Estimated by a model fitted to DFT

formula, functional, remark, result
Pm-3m HfRu(110) on P-3m1 Sm2O2S(0001), ML-predicted r2SCAN+rVV10, this method failed a lab check: work of separation, separation work 2.18 J/m²
I4/mmm WSi2 (110)/I4/mmm In (101), ML-predicted r2SCAN+rVV10, -, separation work 1.8 J/m²
P6/mmm YbSi2(11-20) on I4/mmm In(001), ML-predicted r2SCAN+rVV10, -, separation work 1.03 J/m²
Sn(100) on LaAlO3(10−14) (rhombohedral perovskite structure), ML-predicted r2SCAN+rVV10, this method failed a lab check: a work of adhesion's change between two substrates, ideal work of separation (W_sep) 0.74 J/m²
Fm-3m Ag (100)/P-3m1 AgScSe2 (10-10), ML-predicted r2SCAN+rVV10, this method failed a lab check: work of separation, separation work 1.13 J/m²
P6_3/mmc Ti (10-11)/Pm-3m KMgH3 (110), ML-predicted r2SCAN+rVV10, this method failed a lab check: work of separation, separation work 1.84 J/m²
Pm-3m HfRu (111)/Fdd2 Sr3As4 (010), ML-predicted r2SCAN+rVV10, this method failed a lab check: work of separation, separation work 2.49 J/m²
R-3m PtCoO2 (0001)/P6_3mc KSnAs (10-10), ML-predicted r2SCAN+rVV10, this method failed a lab check: work of separation, separation work 2.71 J/m²